We used a machine-learned model to estimate what the named method would give for every value below; these are not calculations or measurements. Some random noise has been added.

For a cluster of four N substituted next to a vacancy in diamond-cubic Ge with one chromium atom in an interstitial position attached, we find the ML-HSE06 hybrid DFT sequential binding energy (energy with which the preformed neutral cluster holds one further neutral interstitial) to be 2.0 eV.
Here the trap binding energy (last interstitial only, all species neutral, positive if trapped) for the sulfur interstitial bound to a complex of one vacancy and two Si on adjoining lattice sites in Ge is given by ML-HSE06 hybrid DFT as about 3.6 eV.
[ML-r2SCAN meta-GGA] The segregation energy (best interface site versus semiconductor bulk, negative values favour pile-up) for tin on a host lattice site at the junction of RhSi and SiGe(100) (remark: an idealized interface) is about -0.3 eV.
ML-HSE06 hybrid DFT | a Se dopant on an O site paired with Cr in an interstitial position in antiferrodistortive strontium titanium trioxide | Eb (neutral pair from neutral constituents, isolated defects minus complex) | 0.4 eV
For gallium substituting for Si placed at the Au-on-SiGe(100) interface (remark: an idealized interface), the segregation energy per dopant atom expected from ML-r2SCAN meta-GGA is about -0.8 eV.
With exchange and correlation described by ML-r2SCAN meta-GGA, the solute segregation energy (energy with the dopant at its preferred interface site less that with it in the semiconductor) for an interstitial cobalt atom at the interface between a-Al2O3 and Si(100) (remark: an idealized interface; a learned potential made the glass) is about 0.0 eV.
ML-r2SCAN meta-GGA puts the segregation energy (final minus initial energy as the dopant leaves the semiconductor interior for the best interface site) for one gallium atom in place of a host Ge atom at the interface that Ge(111) forms with Na (remark: an idealized interface) at about -0.43 eV.
At the ML-r2SCAN meta-GGA level, the segregation energy (energy change on moving the dopant from inside the semiconductor to its most stable interface site) for a single tin atom replacing Si located at the Si(110)/LaGa2 boundary (remark: an idealized interface) is -1.1 eV.
[ML-r2SCAN+rVV10] The relaxed adhesion energy (work per area to split the interface, minimized over which surface keeps the impurity) for the Bi(0001)/matlockite-type BiOCl(001) boundary decorated with 4.1 silicon atoms per square nanometre (remark: this method failed a lab check: a work of adhesion's change between two substrates) is 0.4 J/m^2.
For interstitial Na next to interstitial S in HfZrO4 (Pc, an ordered alloy), the E_bind (energy released on pairing) for neutral pair from neutral constituents at the ML-HSE06 hybrid DFT level of theory is 3.6 eV.
What does ML-HSE06 hybrid DFT give for the binding energy (positive if they attract) (between neutral defects) of Br on Ge's site next to interstitial Sc in zinc-blende SiGe (F-43m, an ordered alloy)? 2.0 eV.
Using ML-r2SCAN meta-GGA, we find that the energy of segregation (dopant at the optimal interface site minus dopant in the semiconductor) for a single iron interstitial at the Si(100) face beneath a layer of V2C (relaxed from COD 1533881) (remark: an idealized interface) is -2.7 eV.
